Approximate values: calculated results with some random noise added.

System: O vacancy in alpha-Al2O3 (R-3c); functional: approximate PBE0; transition level above valence band (+1/0): 4.5 eV.
Turning to the Sr–W complex (Sr_Hf–W_Hf) in monoclinic HZO (HfZrO4) (Pc, ordered alloy structure) (remark: the host may rearrange around Sr_Hf–W_Hf(+2)), the approximate r2SCAN meta-GGA transition level above valence band (+2/0) amounts to about 0.49 eV.
With approximate HSE06 hybrid DFT, the transition level above valence band (+2/+1) for the N–Zr complex (N_O–Zr_Al) in alpha-alumina (R-3c) is about 0.84 eV.
Applied to F on O's site next to Ga on Zr's site in monoclinic ZrO2 (P21/c) (remark: the host may rearrange around F_O–Ga_Zr(+2)), approximate HSE06 hybrid DFT gives the transition level above valence band (+2/+1) as about 0.2 eV.
The approximate r2SCAN meta-GGA result for the transition level above valence band (-3/-4) of W on Hf's site in HfO2 (Pca21) (remark: some electrons of W_Hf(-4) may be the host's own) is 4.7 eV.
For a lanthanum–oxygen divacancy (V_La–V_O) in rhombohedral lanthanum aluminate, the transition level above valence band (-2/-3) expected from approximate HSE06 hybrid DFT is about 4.6 eV.
Question: For Hf-site Ta in monoclinic hafnium oxide, what is the transition level above valence band (0/-1) in approximate PBE0? Answer: about 5.77 eV.
In this work, the transition level above valence band (-3/-5) for Ta on Hf's site next to interstitial H in HfO2 (Pca21) (remark: some electrons of Ta_Hf–H_i(-5) may be the host's own) at the approximate PBE0 level is about 5.83 eV.
Property: transition level above valence band (0/-2); system: the Ga–Na complex (Ga_Sn–Na_Sn) in α-tin monoxide (P4/nmm); approximate HSE06 hybrid DFT value: about 1.0 eV.
Method: approximate HSE06 hybrid DFT; property: transition level above valence band (+5/+3); structure: the B–C complex (B_Al–C_N) in wurtzite aluminum nitride (remark: B_Al–C_N(+5) has rearranged away from the named sites; B_Al–C_N(+5) may not be converged; B_Al–C_N(+3) has rearranged away from the named sites); value: 0.7 eV.
The approximate r2SCAN meta-GGA value of the transition level above valence band (+1/0) for an O vacancy in orthorhombic hafnium oxide (HfO2) (Pca21) is 2.6 eV.
Result for the Ga–Hf complex (Ga_Al–Hf_Al) in corundum (alumina), approximate HSE06 hybrid DFT level, transition level above valence band (+1/-1): 6.83 eV.
What does approximate HSE06 hybrid DFT give for the transition level above valence band (0/-1) of the C–F complex (C_Si–F_C) in 4H-silicon carbide (P63mc)? 3.3 eV.
